About these data: all values are estimated by a machine-learned model of the named method and are neither calculated nor measured. Some random noise has been added.

The value we adopt for the estimated r2SCAN bulk-to-interface segregation energy of Bi at a site normally held by Ge at the Ge(001) face beneath a layer of PdGe (remark: an idealized interface) is -1.4 eV.
The estimated HSE06 functional places the complex binding energy for neutral defects (positive means attraction) for the Mg_Ge–O_i center in quartz-type germanium oxide at about 2.5 eV.
Note on a sodium–phosphorus defect pair (Na_i–P_Si) in zinc-blende Si0.5Ge0.5 (ordered alloy structure): association energy (neutral pair from neutral constituents, positive = bound) with estimated HSE06 is 0.7 eV.
When the Ta_i defect at the Si(110) face beneath a layer of VGe2 (CrSi2 type) (remark: an idealized interface) is treated with estimated r2SCAN, the interface segregation energy (lowest-energy interface site minus semiconductor bulk site) is -2.4 eV.
Using estimated r2SCAN, we find that the work of separation (relaxed separated slabs minus the joined interface, per unit area, with the impurity on its preferred side) for rutile-type SiO2(110) coated with Bi(0001), with 1.2e15 atoms/cm² of S at the boundary (remark: not checked against measurements) is about 0.32 J/m2.
The estimated HSE06 result for the E_bind (> 0 is attractive) for neutral defects of substitutional tin paired with an interstitial aluminum atom in Ge is 0.72 eV.
Note that the estimated r2SCAN work of separation after relaxation for the Na(110)/N-terminated ε-TaN-type TaN(11-21) interface after the addition of 0.50 ML of P (remark: not checked against measurements) is 1.4 J/m2.
According to estimated r2SCAN, the impurity-modified work of separation for the Pb(111)/RuB2(110) interface after the addition of 4.6 B atoms per square nanometre (remark: not checked against measurements) equals about 1.21 J/m2.
The estimated HSE06 value of the pairing energy (isolated defects minus complex) for neutral defects for the N-Ag pair (N_i–Ag_Hf) in zircon-type hafnium orthosilicate is about 2.3 eV.
For reference, the estimated r2SCAN+rVV10 work of separation (relaxed, with the impurity staying on whichever surface gives the lower energy) for the interface between Ta(110) and Ni2Si(100) containing B at a coverage of 1.00 ML (remark: this method has passed no lab check, and failed one on pairs that react) is 4.32 J/m2.
The estimated r2SCAN value of the dopant segregation energy for an interstitial Na atom at the Si(110) face beneath a layer of LaGe (remark: an idealized interface) is -1.51 eV.
Property: segregation energy (minimum dopant energy over interface sites minus its energy within the semiconductor); system: an extra Cl atom between lattice sites at the interface that Si(111) forms with Cd (hcp) (remark: an idealized interface); estimated r2SCAN value: -5.3 eV.
The interfacial work of separation obtained with estimated r2SCAN+rVV10 for SnO2(110) coated with Pd(001), with 5.8e14 Cl atoms per square centimetre at the boundary (remark: this method failed a lab check: a work of adhesion's change between two substrates) is 0.8 J/m2.
